# Properties predicted by machine learning for known or invented materials (not simulated directly)

ML-r2SCAN predicts that YSb on AlP(001) has an interfacial energy σ of 0.63 J/m². ML-r2SCAN predicts that the Nb3Ga2/AlGaAs2(110) contact has an interfacial energy σ of 1.14 J/m². ML-r2SCAN gives the Be5Au/InGaP2(001) contact an interfacial energy σ of 0.71 J/m². ML-r2SCAN gives RhSn2 on CdZnTe2(001) an interfacial energy σ of 0.77 J/m². ML-r2SCAN gives the NbCr2/Cd2SeTe(001) contact an interfacial energy σ of 0.68 J/m². ML-r2SCAN predicts that the Ag3Sb/InAs(110) contact has an interfacial energy σ of 0.52 J/m². ML-r2SCAN gives TaSi2 on β-Ga2O3(-201) an interfacial energy σ of 0.18 J/m². ML-r2SCAN gives the LaGe/AlN(0001) contact an interfacial energy σ of 1.69 J/m². ML-r2SCAN gives the MoSi2/β-Ga2O3(010) contact an interfacial energy σ of 1.85 J/m². ML-r2SCAN predicts that Hf on 6H-SiC(0001) has an interfacial energy σ of -0.40 J/m². ML-r2SCAN predicts that the VPt3/diamond(100) contact has an interfacial energy σ of 4.10 J/m². ML-r2SCAN gives the Ta2Co/In2AsP(110) contact an interfacial energy σ of 0.58 J/m². ML-r2SCAN predicts that the ZrSi2/AlN(10-10) contact has an interfacial energy σ of 1.85 J/m². ML-r2SCAN predicts that the Ti2Ga3/ZnSe(001) contact has an interfacial energy σ of 0.51 J/m². ML-r2SCAN gives the NbB/diamond(111) contact an interfacial energy σ of 3.94 J/m². ML-r2SCAN predicts that the Y2In/AlGaAs2(001) contact has an interfacial energy σ of -1.43 J/m².